Learned estimates of DFT results for real and hypothetical materials

Crystal  Symmetry  Functional  r2SCAN+SOC band gap [eV]
Mg3SrP2N6  #164  ML-r²SCAN+SOC  2.5
Y2Ag2SeS3  #8  ML-r²SCAN+SOC  1.5
ScAsS4  #14  ML-r²SCAN+SOC  1.6
Na5Ac20Ta2Ag3O40  #6  ML-r²SCAN+SOC  1.3
MgZnBe2Se4  #82  ML-r²SCAN+SOC  3.2
CsNaHfBr6  #163  ML-r²SCAN+SOC  3.8
Cs2Na2CdTe3  P21212  ML-r²SCAN+SOC  1.9
Sr5Al2Si3O14  C2/c  ML-r²SCAN+SOC  5.3
ordered GeTe0.5Se0.5  #166  ML-r²SCAN+SOC  0.1
MgPS3F  R-3  ML-r²SCAN+SOC  3.0
KRbHfO3  #15  ML-r²SCAN+SOC  4.0
Si13H20Se7  #105  ML-r²SCAN+SOC  2.6